Neural-network predictions for materials that may not exist:

[ML-DFT (r2SCAN)] Np4MgS3 [P4/mmm]: intrinsic resistivity at 300 K = 53 uOhm cm
[ML-DFT (r2SCAN)] Ir2RhZr [Imm2]: intrinsic resistivity at 300 K = 15 uOhm cm
[ML-DFT (r2SCAN)] SrBa2B18 [P4/mmm]: intrinsic resistivity at 300 K = 18 uOhm cm
[ML-DFT-PBEsol] ErSc2Ga2Si6Pt7 [I4/mmm]: intrinsic resistivity at 300 K = 34 uOhm cm
[ML-DFT (r2SCAN)] SmPtSn [P-62m]: intrinsic resistivity at 300 K = 35 uOhm cm
[ML-DFT (r2SCAN)] AlPd3La2Ge4 [R-3m]: intrinsic resistivity at 300 K = 31 uOhm cm
[ML-DFT (r2SCAN)] ReMn3C [Pm-3m]: intrinsic resistivity at 300 K = 45 uOhm cm
[ML-DFT (r2SCAN)] YSc3Mn4Ge8Ru4 [P2_1/c]: intrinsic resistivity at 300 K = 152 uOhm cm